Estimates, from a fitted model

For each compound: ML-estimated Debye temperature [K]; ML-estimated polycrystalline bulk modulus [GPa]
Y0.12Bi1.88Rh3.5S2 214 115
HoSb0.52Se1.48 231 72
HfInRh 237 146
PrPtSb 228 107
Ce2NiTe12 (P4/nbm) 174 38.4
O2PdTm 325 157
Mg6Ni4O20Si5 742 153
V2Hf0.79Zr0.21 225 125